monoclinic InSnTaS6 [C2]; ML-r2SCAN meta-GGA; static dielectric constant κ: 24.6
monoclinic K2CdSnO4 [Pc]; ML-r2SCAN meta-GGA; predicted energy band gap: 2.27 eV
orthorhombic BaMgF4 (010)/hexagonal Si3N4 (11-20) stack; ML-r²SCAN+rVV10 with HSE06 band edges; VBM of BaMgF4 relative to Si3N4: -3.90 eV
hexagonal MgPtAu [P6_3/mmc]; ML-r2SCAN meta-GGA; ρ(300 K): 6.3 μΩ·cm
amorphous SiO2/HfO2 with an oxide layer of 50% C and 50% Y; ML-r2SCAN meta-GGA (remark: a learned potential made the glass; this method failed a lab check; the HfO2 is largely crystalline); shift in threshold voltage: -0.421 V
C2/m Ga2O3(100) on I4/mmm Ca4Sb2O(001); ML-r²SCAN+rVV10 with HSE06 band edges; VBM of Ga2O3 relative to Ca4Sb2O: -3.92 eV
a-Si0.97Ge0.03OxNy (N/(N+O) = 0.05); ML-r²SCAN+rVV10 (remark: a learned potential made the glass); energy of formation: -2.81 eV atom⁻¹
1L ZrSe2/Rh (111); ML-r²SCAN+rVV10 with HSE06 band edges (remark: this method failed a lab check); Schottky barrier to the conduction band: 0.41 eV